Values estimated by a neural network:

ML-r2SCAN run on Mo67Ta33 metallic glass (at.%) (remark: a learned potential made the glass) finished: density = 12.26 g/cm³
ML-r2SCAN run on monoclinic Ca8RhBi2 [C2/m], (1 -1 1) facet finished: work function = 2.74 eV
ML-r2SCAN+rVV10 with HSE06 band edges run on orthorhombic K2AgNbTe4 [Fddd], silver on the niobium site (Ag_Nb) (remark: further charges may be stable) finished: transition level above valence band (+1/0) = 0.17 eV
ML-r2SCAN+rVV10 run on a-Bi2O3–GeO2 (58.7 mol% Bi2O3, 41.3 mol% GeO2) (remark: a learned potential made the glass) finished: formation energy = -1.46 eV/atom
ML-r2SCAN run on CsGdBeF6 [Cmcm] finished: mean electron effective mass = 42 m_e
ML-r2SCAN+rVV10 run on orthorhombic GdS3 [Cmcm], (0 1 0) facet finished: work function = 5.48 eV
ML-r2SCAN+rVV10 run on rhombohedral Bi3InTe4 [R-3m] finished: bulk modulus = 33.6 GPa
ML-r2SCAN+rVV10 run on Ni(001) on Sc2Si2O7(110) (thortveitite structure) (remark: this method failed a lab check) finished: work of separation = 1.25 J/m²
ML-r2SCAN run on tetragonal La2MgRh4Si3 [P-4m2] finished: bulk modulus = 135 GPa
ML-r2SCAN run on tetragonal Fe2Pd9Si [P4/mmm], neutral palladium vacancy (V_Pd), Pd-rich finished: formation energy = 1.21 eV
ML-r2SCAN run on Sr2AuN [Cmcm] finished: formation energy = -0.74 eV/atom
ML-r2SCAN+rVV10 with HSE06 band edges run on single-layer phosphorene in contact with Ir(100) (remark: this method failed a lab check) finished: electron barrier = 0.28 eV
ML-r2SCAN run on rhombohedral Mg2Co3Ga [R-3m], (02-21) facet finished: surface energy = 1.69 J/m2
ML-r2SCAN+rVV10 run on P63/mmc K3As(0001) with a Fm-3m LaSe(100) overlayer (remark: this method failed a lab check) finished: work of separation = 0.42 J/m²
ML-HSE06 + spin-orbit coupling run on Al0.4375Ga0.5625As/In0.3125Al0.6875P on GaAs(001) (remark: this method failed a lab check) finished: electron barrier from the first layer into the second = -0.39 eV
ML-r2SCAN run on NaSiLaO4 [P2] finished: bulk modulus = 90 GPa
ML-r2SCAN+rVV10 run on a-In16Ge12Te16Se56 (at.%) (remark: a learned potential made the glass) finished: Young's modulus = 21.7 GPa
ML-DD-r2SCANH with spin-orbit coupling run on orthorhombic BaYAuTe3 [Cmcm] finished: estimated band gap = 1.26 eV
ML-r2SCAN run on orthorhombic Na2ZnS2 [Ibam] (remark: without LO-TO splitting) finished: highest zone-center phonon frequency = 320 cm-1
ML-HSE06 run on tetragonal InMoO(PO4)Cl [P4/nmm] finished: electronic permittivity = 3.69
ML-r2SCAN+rVV10 run on In2Se5 homobilayer (parent space group 15) (remark: this method failed a lab check) finished: work of separation = 0.317 J/m²
ML-r2SCAN run on MnNb2O3 [P4/mmm], (001) surface finished: surface energy = 1.40 J/m2
ML-r2SCAN run on triclinic Ba3Sr3HfZr3Ti2N12 [P-1] finished: shear modulus = 52 GPa
ML-HSE06 run on tetragonal potassium tetrachloromanganate(II) (K2MnCl4) [I4/mmm], (0 0 1) facet, from the bulk band edges finished: ionization energy = 6.27 eV